Estimates, from a fitted model

For each compound: ML-estimated electrical resistivity [μΩ cm]; ML-estimated polycrystalline bulk modulus [GPa]; ML-estimated modulus of rigidity [GPa]; ML-estimated highest zone-center phonon frequency [cm⁻¹]; ML-estimated room-temperature thermal conductivity [W/(m K)]
gold silicide (Au₂Si) | 29.3, 130, 30.6, 295, 27
lanthanum tantalum boride (LaTaB₄) | 34.8, 200, 167, 844, 27
Co₁.₀₂Nb₃S₅.₉₄O₀.₀₆ | 260, 90, 60, 433, 3.5
intermetallic HoAl₂Co₂ | 28.2, 110, 64, 384, 31
Co2NiGa | 13.7, 190, 64, 262, 60
SiIrNi | 136, 240, 86, 434, 6.7
dysprosium scandium silicide (DyScSi₄) | 35.1, 100, 53, 417, 24
DyCo2B2C | 52, 190, 89, 1030, 24
intermetallic Mg₃Ta₂Sn₁₈ | 59, 59, 26.1, 198, 14
SnNb3O6 | 127, 120, 64, 755, 4.4
intermetallic Hf₂Ir | 78, 150, 43.1, 183, 13
Sb₄S₃ | 132, 35, 18.4, 283, 1.0
chromium nitride (Cr₃N₂) | 99, 270, 149, 634, 14
intermetallic FeRh₃ | 17.4, 230, 118, 235, 48
intermetallic La₂Ni₂Ga | 87, 64, 22.7, 210, 10
barium rhodium antimonide (BaRh₂Sb) | 55, 68, 29.9, 217, 16